Estimates only: a machine-learned model predicted what each named method would give, and no value below is a calculation or measurement. Some random noise has been added.

For the Mg2As2V complex in silicon, the total complex binding energy (summed formation energies of the neutral constituents minus that of the neutral cluster) expected from surrogate HSE06 is 7.1 eV.
Surrogate r2SCAN | the Pt interstitial at the interface of amorphous ErLaO3 on Si(001) (remark: an idealized interface; a learned potential made the glass) | segregation energy per dopant atom | -0.7 eV
Q: What is the surrogate r2SCAN film-substrate work of separation (including relaxation, with the impurity remaining on the surface where it is more stable) for the Ag(111)/Ta-ended TaB2(0001) (aluminium diboride structure) boundary decorated with 10.4 atoms/nm² of Cl (remark: not checked against measurements)? A: about 0.1 J/m².
In the case of the K(110)/calcium hexaboride-type LaB6(111) stack with 4.50 ML of B between the layers (remark: not checked against measurements), the relaxed work of separation (impurity left on the energetically preferred surface) from surrogate r2SCAN is 1.35 J/m2.
The surrogate r2SCAN data give the relaxed film-substrate work of separation for Ti-ended Mn5Si3-type Ti5Si3(0001) coated with Ta(110), with N at a coverage of 1.11 ML at the boundary (remark: not checked against measurements) as about 3.0 J/m².
In the surrogate r2SCAN description of a single Mn interstitial at the interface of Ta on SiGe(110) (remark: an idealized interface), the solute segregation energy (energy with the dopant at its preferred interface site less that with it in the semiconductor) is -2.6 eV.
For reference, the surrogate HSE06 neutral binding energy (referenced to the two isolated neutral defects, positive if pairing is favoured) for a vacancy on the Al sublattice paired with Pd on the Al sublattice at nearest-neighbour distance in zinc-blende AlAs is 0.3 eV.
Estimated neutral complex binding energy for one Zr atom in an interstitial position next to one Mo atom in an interstitial position in Ge (surrogate HSE06): 1.64 eV.
Surrogate HSE06 predicts the neutral-pair binding energy for β-Si3N4 containing B substituting for Si and a single As atom replacing N as nearest neighbours to be 2.1 eV.
Using surrogate r2SCAN+rVV10, we find that the work of separation after relaxation for an interface holding 1.3e15 S atoms per square centimetre between Re(0001) and molybdenum disilicide-type MoSi2(001) (remark: this method has passed no lab check, and failed one on pairs that react) is 1.6 J/m2.
Modelling a pair of adjacent defects in anatase TiO2 comprising Te occupying one O site and one Fe atom in an interstitial position with surrogate HSE06, one finds that the pairing energy (isolated neutral defects minus neutral pair, positive if bound) is about 0.3 eV.
Modelling the nearest-neighbour pair of an extra C atom on the monolayer and the F adatom in monolayer MoS2 with surrogate HSE06, one finds that the complex binding energy (sum of the two neutral formation energies minus that of the neutral pair) is about 0.5 eV.
Within surrogate r2SCAN, the separation energy per unit area (after relaxation, impurity kept on the side that minimizes the energy) for an interface holding 0.12 ML of Cl between Cu3Au(111) and Al-ended 211 MAX-type Ti2AlN(0001) (remark: not checked against measurements) comes to 1.42 J/m².
The predicted binding energy (neutral pair relative to its separate neutral parts, positive if bound) for zinc-blende ZnSe containing Y at a site normally held by Zn and a single Si atom replacing Zn as nearest neighbours, using surrogate HSE06, is about 0.11 eV.
In the surrogate r2SCAN description of Sb on a host lattice site at the interface that Si(001) forms with AuCu (relaxed from COD 9004223) (remark: an idealized interface), the minimum segregation energy (interface minus semiconductor interior, at the most favourable site) is -0.6 eV.
Q: What is the surrogate HSE06 defect-pair binding energy (all species neutral, positive for attraction) for Cr at a site normally held by Ge with Cd substituting for Ge as its nearest neighbour in SiGe, ordered as zinc blende (the real alloy is random)? A: 0.5 eV.
Entry for the first-neighbour pair formed by the Cr_i defect and an extra Mo atom between lattice sites in zinc-blende ZnTe: surrogate HSE06 association energy (energy released on pairing, with all species neutral) = about 2.3 eV.
